Estimates for ideal, clean interfaces

Task: estimate the surrogate r2SCAN+rVV10 result for Immm V3B4(001) on Fm-3m Co(111).
Answer: ideal work of separation (W_sep) 4.9 J/m^2

Q: What does surrogate r2SCAN+rVV10 give for R-3m PtTe(0001) on P4/mmm CuAu(110)?
A: The ideal work of separation (W_sep) is 1.4 J/m^2.

Task: estimate the surrogate r2SCAN+rVV10 result for Ti(0001) on MgWO4(−111) (wolframite structure) (remark: this method failed a lab check: a work of adhesion's change between two substrates).
Answer: separation work 3.5 J/m^2

Q: What does surrogate r2SCAN+rVV10 give for TiB2 (0001) [P6/mmm] grown on Ir2Si (010) [Pnma]?
A: The ideal work of separation (W_sep) is 6.1 J/m^2.

Task: estimate the surrogate r2SCAN+rVV10 result for MgGeP2 (101) [I-42d] grown on BN (0001) [P63/mmc].
Answer: ideal work of separation (W_sep) 0.3 J/m^2

Task: estimate the surrogate r2SCAN+rVV10 result for TaTe2 (20-1) [C2/m] grown on Ni2Ge (001) [Pnma].
Answer: ideal work of separation (W_sep) 1.4 J/m^2

Q: What does surrogate r2SCAN+rVV10 give for I4/mmm Ca2ZnN2(110) on P-421m BaS3(001)?
A: The ideal work of separation (W_sep) is 0.4 J/m^2.

Task: estimate the surrogate r2SCAN+rVV10 result for SrAg5 (0001) [P6/mmm] grown on MgBr2 (0001) [P-3m1] (remark: this method failed a lab check: work of separation).
Answer: ideal work of separation (W_sep) 0.3 J/m^2

Task: estimate the surrogate r2SCAN+rVV10 result for IrGe4 (10-11) [P3121] grown on TaRu (101) [P4/mmm].
Answer: ideal work of separation (W_sep) 3.4 J/m^2

Q: What does surrogate r2SCAN+rVV10 give for PrPt2 (110) [Fd-3m] grown on NdAlO3 (10-14) [R-3c] (remark: this method failed a lab check: work of separation)?
A: The ideal work of separation (W_sep) is 1.9 J/m^2.

Q: What does surrogate r2SCAN+rVV10 give for F-43m InSb(100) on R-3m CuAlO2(11-20)?
A: The ideal work of separation (W_sep) is 0.7 J/m^2.

Q: What does surrogate r2SCAN+rVV10 give for P-6m2 WC(10-10) on F-43m ZnTe(100) (remark: this method failed a lab check: work of separation)?
A: The ideal work of separation (W_sep) is 0.8 J/m^2.

Task: estimate the surrogate r2SCAN+rVV10 result for Cu3Au (100) [Pm-3m] grown on Cu2CdSiTe4 (001) [I-42m] (remark: this method failed a lab check: work of separation).
Answer: ideal work of separation (W_sep) 1.5 J/m^2

Task: estimate the surrogate r2SCAN+rVV10 result for MoB2 (01-12) [R-3m] grown on CaGa2As2 (10-14) [R-3m] (remark: this method failed a lab check: work of separation).
Answer: ideal work of separation (W_sep) 1.8 J/m^2

Task: estimate the surrogate r2SCAN+rVV10 result for SrMg2As2 (0001) [P-3m1] grown on HfS2 (0001) [P-3m1].
Answer: ideal work of separation (W_sep) 0.6 J/m^2

Q: What does surrogate r2SCAN+rVV10 give for ZrTe3 (001) [P21/m] grown on Pd20Te7 (01-12) [R-3]?
A: The ideal work of separation (W_sep) is 1 J/m^2.